| crystal | space group | theory | TD [K] |
|---|---|---|---|
| Cu3Pt3Rh8 | Cmmm | ML-DFT (r2SCAN) | 389 |
| CuY2Ge2 | #12 | ML-DFT (r2SCAN) | 371 |
| BiInSc2O6 | #42 | ML-DFT (r2SCAN) | 448 |
| Ni2Ta3Zr3B10 | #18 | ML-DFT (r2SCAN) | 692 |
| NbCoRhGa | F-43m | ML-DFT (r2SCAN) | 390 |
| Zn2Sr3Ge4 | #12 | ML-DFT (r2SCAN) | 316 |
| C8H6F2Cu2N4 | #14 | ML-r²SCAN+rVV10 | 301 |
| BiGaAu4 | #65 | ML-DFT (r2SCAN) | 130 |
| HgIrPdY | #160 | ML-DFT (r2SCAN) | 210 |
| Li3RuO4 | P2/c | ML-DFT (r2SCAN) | 619 |
| Ga2TaLa5 | #55 | ML-DFT (r2SCAN) | 180 |
| P10H10CdCl4Se2 | #15 | ML-r²SCAN+rVV10 | 219 |